These calculated values have been blurred a little, so none is exact

compound  space group  system  theory  remark  result
4H-SiC  -  Ge_Si-V_Si pair  approximate HSE06  Ge_Si–v_Si can rearrange into a lower defect  thermodynamic -2/-3 level above the valence band 2.67 eV
CaF2  Fm-3m  interstitial F next to interstitial F  approximate HSE06  -  +1/0 level, VBM-referenced 0.64 eV
hexagonal La2O3  P-3m1  1NN complex of the F-on-O substitution with the O interstitial  approximate HSE06  F_O–O_i(-1) has rearranged away from the named sites; the host may rearrange around F_O–O_i(-3)  thermodynamic charge transition level (-1/-3) from the valence band 5.06 eV
zinc-blende InP  F-43m  C on P's site next to a vacancy of In  approximate HSE06  C_P–v_In(+1) can rearrange into a lower defect; C_P–v_In(0) can rearrange into a lower defect; C_P–v_In can rearrange into a lower defect  ε(+1/0) − E_V 0.78 eV